Rough figures, taken from calculations and perturbed at random

| Crystal | Symmetry | System | Method | Result |
|---|---|---|---|---|
| hexagonal GaN | - | Ca on the Ga sublattice and the Mg_Ga substitutional defect on neighbouring sites | approximate HSE06 | location of ε(-1/-2) above the valence band edge 0.97 eV |
| monoclinic HfO2 | - | Ca replacing a Hf atom paired with a vacancy on the O site | approximate HSE06 | transition level above valence band (0/-1) 4.49 eV |
| 4H-SiC | P63mc | nearest-neighbour configuration of Cl substituting for C and H at an interstitial site | approximate HSE06 | thermodynamic +2/+1 level above the valence band 2.76 eV |
| Hf0.5Zr0.5O2 in hafnia's polar orthorhombic form, with Hf and Zr in alternate (001) planes | - | F_O-La_Hf complex | approximate HSE06 | thermodynamic +1/0 level above the valence band 0.53 eV |
| θ-Al2O3 | - | 1NN complex of the Mg_Al substitutional defect with F occupying one O site | approximate HSE06 | transition level above valence band (0/-2) 7.08 eV |
| monoclinic Ga2O3 | - | one S atom in place of a host O atom directly beside N occupying one O site | approximate HSE06 | thermodynamic charge transition level (+1/-1) from the valence band 3.21 eV |